hexagonal yttrium nickel phosphide Y6Ni20P13(11-20) surface (P-6, No. 174) by ML-DFT-r2SCAN => work function 3.9 eV
polar orthorhombic hafnium(IV) oxide (Pca21, No. 29), Ti_Hf by ML-r2SCAN with HSE06 band edges (remark: further charges may be stable) => transition level above valence band (0/-1) 3.8 eV
orthorhombic La3PbTe3TiW2 (Pnma, No. 62), V_Pb^{×}, Pb-rich by ML-DFT-r2SCAN => defect formation energy 1.9 eV
amorphous As25Ag75 by ML-r2SCAN+rVV10 (remark: a learned potential made the glass) => density 8.5 g/cm³
monoclinic calcium neptunate (C2/m, No. 12) by ML-DFT-r2SCAN => shear modulus 59 GPa
hexagonal lead ruthenium oxide PbRuO3 (P63/mmc, No. 194), V_Pb^{×}, Pb-rich by ML-DFT-r2SCAN => defect formation energy 2.3 eV
Cd/AlGaN2(10-10) by ML-DFT-r2SCAN => interface energy 1.6 J/m²
Ba2SnO4(001) [I4/mmm] grown on Bi4O7(010) [P-1] by ML-r2SCAN+rVV10 with HSE06 band edges => valence offset (film less substrate) -0.3 eV